compound, space group, functional, remark, result
Sr2PtHfO6, C2/m, ML-HSE06, -, electronic permittivity 4.70
La2WC2, P42/mnm, ML-r2SCAN, -, shear modulus 63 GPa
Al0.375Ga0.625As/Al0.9375Ga0.0625As0.8125P0.1875 on GaAs(110), -, ML-HSE06 with spin–orbit coupling, this method failed a lab check, electron barrier from the first layer into the second -0.24 eV
Fe0.57Co0.24Al0.19 metallic glass, -, ML-r2SCAN, a learned potential made the glass; the modulus is about 15% above a fully relaxed glass's, Young's modulus 149 GPa
GaNb2Cu(001) surface, P4/nmm, ML-r2SCAN, -, work function 4.47 eV
Mg16TaN31O96, P1, ML-HSE06, -, estimated band gap 4.48 eV
Ni6TiO8, P-1, ML-r²SCAN+U, -, electronic permittivity 5.36
TbCuPt, P6_3mc, ML-r2SCAN, -, shear modulus 31.6 GPa
diamond-type C(111)–W(110) interface, -, ML-r²SCAN+rVV10, this method failed a lab check, work of separation 2.99 J/m²
Sc6Ti21C26, Cmce, ML-r2SCAN, -, estimated band gap 0.00 eV
amorphous As31Ga27Si6S36, -, ML-r²SCAN+D3, a learned potential made the glass, formation energy -0.39 eV/atom
a-Zn0.71Te0.25In0.04O1.27, -, ML-r²SCAN+rVV10, a learned potential made the glass, Young's modulus 71 GPa